| formula | method | remark | Young's modulus [GPa] |
|---|---|---|---|
| amorphous boron silicon magnesium oxide (Si/(B+Si+Mg) = 0.17, Mg/(B+Si+Mg) = 0.15) | ML-r2SCAN+rVV10 | a learned potential made the glass | 43.1 |
| amorphous Si60Al26W14 oxynitride with 44% N | ML-r2SCAN+rVV10 | a learned potential made the glass | 151 |